Machine-learning estimates, not calculations

## Sr(111)–NbN(001) (rock salt structure) interface
ML-predicted r²SCAN+rVV10 results
remark: this method has passed no lab check, and failed one on pairs that react
work of separation (WoS): 1.2 J/m^2